At the ML-r2SCAN+rVV10 level, Au(111) on GaN(11−20) (wurtzite structure) shows an interlayer distance at the interface of 2.22 Å.
According to ML-r2SCAN+rVV10, Hf(0001) on AlN(11−20) (wurtzite structure) has an interlayer distance at the interface of 1.97 Å.
According to ML-r2SCAN+rVV10, the YPO₄ (100)–Cd (0001) interface has an interlayer distance at the interface of 2.44 Å.
At the ML-r2SCAN+rVV10 level, the CaTiO₃ (100)–Bi (0001) interface shows an interlayer distance at the interface of 2.64 Å.
At the ML-r2SCAN+rVV10 level, Ga(010) on Mo2C(110) (ζ-Fe2N structure) shows an interlayer distance at the interface of 1.47 Å.
According to ML-r2SCAN+rVV10, the Sr₂TiO₄ (001)–Os (0001) interface has an interlayer distance at the interface of 2.42 Å.
At the ML-r2SCAN+rVV10 level, Al3Sc(111) on MoSi2(101) (molybdenum disilicide structure) shows an interlayer distance at the interface of 1.95 Å.
According to ML-r2SCAN+rVV10, the TeO₂ (101)–Mg (0001) interface has an interlayer distance at the interface of 1.18 Å.
According to ML-r2SCAN+rVV10, the RuO₂ (100)–Bi (0001) interface has an interlayer distance at the interface of 1.75 Å.
At the ML-r2SCAN+rVV10 level, the PtSi (111)–Ag (111) interface shows an interlayer distance at the interface of 1.94 Å.
At the ML-r2SCAN+rVV10 level, the YPO₄ (100)–Ga (010) interface shows an interlayer distance at the interface of 1.93 Å.
According to ML-r2SCAN+rVV10, the B-terminated TiB₂ (0001)–Zn (0001) interface has an interlayer distance at the interface of 2.09 Å.
At the ML-r2SCAN+rVV10 level, the Y₂SiO₅ (001)–Be (0001) interface shows an interlayer distance at the interface of 2.12 Å.
According to ML-r2SCAN+rVV10, the BeO (11−20)–Cr (110) interface has an interlayer distance at the interface of 2.07 Å.
At the ML-r2SCAN+rVV10 level, Ir(001) on SiC(11−20) (4H structure) shows an interlayer distance at the interface of 1.78 Å.
At the ML-r2SCAN+rVV10 level, the Mo₂N (001)–Rh (111) interface shows an interlayer distance at the interface of 2.19 Å.
At the ML-r2SCAN+rVV10 level, the NaTaO₃ (001)–CuZn (110) interface shows an interlayer distance at the interface of 2.11 Å.
At the ML-r2SCAN+rVV10 level, the TiSi (210)–Pb (111) interface shows an interlayer distance at the interface of 2.30 Å.
At the ML-r2SCAN+rVV10 level, Rh(001) on N-ended TaN(0001) (tungsten carbide structure) shows an interlayer distance at the interface of 1.64 Å.
According to ML-r2SCAN+rVV10, the Sn-terminated Zr₂SnC (0001)–Pd (111) interface has an interlayer distance at the interface of 2.24 Å.
According to ML-r2SCAN+rVV10, the Ti-terminated Ti₂GaC (0001)–Be (0001) interface has an interlayer distance at the interface of 2.08 Å.
At the ML-r2SCAN+rVV10 level, Cu(111) on KBr(110) (rock salt structure) shows an interlayer distance at the interface of 2.71 Å.
At the ML-r2SCAN+rVV10 level, the SrO (001)–Cr (110) interface shows an interlayer distance at the interface of 2.48 Å.
At the ML-r2SCAN+rVV10 level, the BaSO₄ (001)–Tl (0001) interface shows an interlayer distance at the interface of 2.62 Å.